Calculated results with some random noise added

According to approximate hybrid DFT (HSE06), the Ti-O pair (Ti$_\text{Hf}$–O$_\text{i}$) in o-HfO$_{2}$ (space group Pca2$_{1}$, No. 29) has a (0/−2) defect level above the top of the valence band of 2.42 eV.

At the approximate hybrid DFT (HSE06) level, the Ga-Sc pair (Ga$_\text{Al}$–Sc$_\text{Al}$) in 2H-AlN (remark: at or just beyond a band edge in HSE06) shows a (0/−1) defect level above the top of the valence band of 5.79 eV.